tetragonal Na$_6$CrN$_4$ (space group P4$_2$/nmc, tetragonal) was studied in ML-r2SCAN, where its largest phonon band gap equals 196 cm-1. Within ML-r2SCAN+U, trigonal Mg$_3$CoNb$_2$O$_9$ (space group P$\bar{3}$m1, trigonal) is found to have a largest phonon band gap of 37 cm-1. Within ML-r2SCAN+rVV10, Au2InSe3 (space group Cc) is found to have a largest phonon band gap of 22 cm-1. tetragonal Mn$_2$TiS$_4$ (space group P4$_3$22, tetragonal) was studied in ML-r2SCAN+U, where its largest phonon band gap equals 4 cm-1. monoclinic ZrV$_2$O$_5$ (space group P2$_1$/c, monoclinic) was studied in ML-r2SCAN+U, where its largest phonon band gap equals 5 cm-1. Pt2VSn (space group I4/mmm) was studied in ML-r2SCAN, where its largest phonon band gap equals 10 cm-1. Within ML-r2SCAN+U+rVV10, cubic NiAl$_2$Cl$_8$ (nickel tetrachloroaluminate) (space group P2$_1$3, cubic) is found to have a largest phonon band gap of 122 cm-1. Ba5(BO3)3F (space group Pnma) was studied in ML-r2SCAN, where its largest phonon band gap equals 289 cm-1. trigonal BaMoNbO$_6$ (space group P$\bar{3}$1c, trigonal) was studied in ML-r2SCAN+U, where its largest phonon band gap equals 36 cm-1. Within ML-r2SCAN+U, ZrMoO4 (space group C2/m) is found to have a largest phonon band gap of 7 cm-1. tetragonal NaLuO$_2$ (space group I4$_1$/amd, tetragonal) was studied in ML-r2SCAN, where its largest phonon band gap equals 9 cm-1. cubic NbNiSn (space group F$\bar{4}$3m, cubic) was studied in ML-r2SCAN, where its largest phonon band gap equals 4 cm-1. Within ML-r2SCAN, cubic Cs$_2$K$_3$Cd$_5$F$_{15}$ (space group Pm$\bar{3}$m, cubic) is found to have a largest phonon band gap of 29 cm-1. tetragonal Mn$_6$Fe$_9$Si$_{10}$ (space group I4/m, tetragonal) was studied in ML-r2SCAN, where its largest phonon band gap equals 8 cm-1. Within ML-r2SCAN, hexagonal NbSeS (space group P$\bar{6}$m2, hexagonal) is found to have a largest phonon band gap of 22 cm-1. rhombohedral CaZn$_3$(CO$_3$)$_4$ (space group R$\bar{3}$, rhombohedral) was studied in ML-r2SCAN, where its largest phonon band gap equals 287 cm-1. Within ML-r2SCAN+rVV10, Ba3Sr3Sb2N2 (space group P63/mmc) is found to have a largest phonon band gap of 29 cm-1. Within ML-r2SCAN, monoclinic Cs$_2$Ta$_2$Cu$_3$AgP$_{12}$ (space group Pm, monoclinic) is found to have a largest phonon band gap of 31 cm-1. monoclinic Mg$_2$LaCoMnO$_7$ (space group Cm, monoclinic) was studied in ML-r2SCAN+U, where its largest phonon band gap equals 1 cm-1. orthorhombic Pr$_2$NdBr$_9$O$_{27}$ (space group C222$_1$, orthorhombic) was studied in ML-r2SCAN, where its largest phonon band gap equals 179 cm-1. Within ML-r2SCAN+U, Li2FeO3 (space group C2/m) is found to have a largest phonon band gap of 0 cm-1. triclinic Mg$_2$Be$_3$Zn$_2$CdS$_8$ (space group P1, triclinic) was studied in ML-r2SCAN+rVV10, where its largest phonon band gap equals 46 cm-1. Al2AsP2RhO9 (space group P-1) was studied in ML-r2SCAN, where its largest phonon band gap equals 160 cm-1. Within ML-r2SCAN, A-site-ordered perovskite LaCu$_3$Ru$_4$O$_{12}$ is found to have a largest phonon band gap of 35 cm-1. tetragonal ordered GaSb$_{0.5}$P$_{0.5}$ (space group P$\bar{4}$m2, tetragonal) was studied in ML-r2SCAN+rVV10, where its largest phonon band gap equals 45 cm-1. trigonal CaFe$_2$P$_2$ (space group P$\bar{3}$m1, trigonal) was studied in ML-r2SCAN, where its largest phonon band gap equals 23 cm-1. Within ML-r2SCAN, tetragonal Rb$_5$La$_4$Si$_4$O$_{16}$F (space group I$\bar{4}$, tetragonal) is found to have a largest phonon band gap of 263 cm-1. Within ML-r2SCAN+rVV10, tetragonal BiIn$_2$Se$_4$ (space group P4/nnc, tetragonal) is found to have a largest phonon band gap of 13 cm-1. Within ML-r2SCAN+U, MnSiO4 (space group Cmmm) is found to have a largest phonon band gap of 0 cm-1. triclinic LiAcW$_2$O$_8$ (space group P$\bar{1}$, triclinic) was studied in ML-r2SCAN, where its largest phonon band gap equals 60 cm-1. tetragonal Li$_2$BaPt (space group I4/mmm, tetragonal) was studied in ML-r2SCAN, where its largest phonon band gap equals 119 cm-1. Within ML-r2SCAN, cubic Hf$_6$Ni$_{16}$Ag$_7$ (space group Fm$\bar{3}$m, cubic) is found to have a largest phonon band gap of 12 cm-1.